# Properties predicted by machine learning for known or invented materials (not first-principles results)

Within ML-r²SCAN+rVV10, Mo1 Sr3 Te5 (P-1, #2) is found to have a modulus of the electron spin polarization P(E_F) of 1 %.
Within ML-r2SCAN, Cu2 La2 Zn1 (Amm2, #38) is found to have a ratio of absorption cross-section to particle volume for a small sphere suspended in water at wavelengths of 400 to 700 nm of 24 μm²/μm³.